Formula; Space group; Method; Result
La₃Ga₅GeO₁₄; #143; ML-r2SCAN meta-GGA; electronic permittivity 3.79
perovskite BaHfS₃; -; ML-r2SCAN meta-GGA; electronic permittivity 7.47
Al₅Co₂NiAsClO₁₃; #11; ML-HSE06 hybrid DFT; electronic permittivity 3.47
SrCaSn₂Bi₂O₉; #4; ML-r2SCANh; electronic permittivity 4.51
Pd(BiO)2(PO4)2; P21/c; ML-HSE06 hybrid DFT; electronic permittivity 4.59
GeBiF₅; #1; ML-r2SCAN and r2SCAN+rVV10; electronic permittivity 3.03
Na₃Li₃CoBO₆; #2; ML-HSE06 hybrid DFT; electronic permittivity 2.86
Rb15Na8Y7SnF48; C2/m; ML-HSE06 hybrid DFT; electronic permittivity 1.95
Na₂PO₂N; #36; ML-r2SCAN meta-GGA; electronic permittivity 2.59
La3CuSnS7; P63; ML-r2SCAN meta-GGA; electronic permittivity by r2SCAN 6.81
IrSbSe; #198; ML-r2SCAN meta-GGA; electronic permittivity 15.7
MgWO4; C2/m; ML-HSE06 hybrid DFT; electronic permittivity 2.97
Ca₃SmInS₆; #167; ML-r2SCAN and r2SCAN+rVV10; electronic permittivity 5.67
HfTi₂Nb₂Ag₃AsO₁₅; #4; ML-r2SCAN meta-GGA; electronic permittivity 5.54
Zr7TiSi8O32; C2/m; ML-r2SCAN meta-GGA; electronic permittivity by r2SCAN 3.92
SrGa₃Ag₅S₆O₂₆; #141; ML-r2SCAN meta-GGA; electronic permittivity 3.09
Sr₂YCo₂GaO₇; #46; ML-r2SCAN+U and HSE06; electronic permittivity 3.89
Ca2Te3O8; P-1; ML-r2SCAN meta-GGA; electronic permittivity 3.67
ordered Ba₀.₅Sr₀.₅Br₂; #166; ML-HSE06 hybrid DFT; electronic permittivity 3.09
KY₂NbO₆; #82; ML-r2SCAN meta-GGA; electronic permittivity by r2SCAN 3.85
PbLa3IrO8; Cmcm; ML-r2SCAN meta-GGA; electronic permittivity 6.68
CsZnP; P63/mmc; ML-r2SCAN meta-GGA; electronic permittivity by r2SCAN 7.44
Ga₃SbO₇; #20; ML-HSE06 hybrid DFT; electronic permittivity 3.70
Ca₃ZnCoO₆; #15; ML-HSE06, on the structure from r2SCAN+U; electronic permittivity 4.52